| Formula | Method | Remark | Schottky barrier to the conduction band [eV] |
|---|---|---|---|
| Si (110) covered by EuSi2, with Mo segregation | ML-r²SCAN with HSE06 band edges | this method failed a lab check | 0.55 |
| ScAl3 on SiGe(001) | ML-r²SCAN with HSE06 band edges | this method failed a lab check | 0.41 |
| SiGe (100) covered by NbRh | ML-r²SCAN with HSE06 band edges | this method failed a lab check | 0.67 |
| ScCu2Ga on GaN(0001) | ML-r²SCAN with HSE06 band edges | this method failed a lab check | 1.01 |
| Ti2AlC on O-terminated diamond(001) | ML-r²SCAN with HSE06 band edges | this method failed a lab check | 3.50 |
| AlGaN2 (000-1) covered by YB2 | ML-r²SCAN with HSE06 band edges | this method failed a lab check | 0.47 |
| Si (110) covered by Mo2C, with Ge segregation | ML-r²SCAN with HSE06 band edges | this method failed a lab check | 0.43 |
| Ca2N on 3C-SiC(001) | ML-r²SCAN with HSE06 band edges | this method failed a lab check | 0.56 |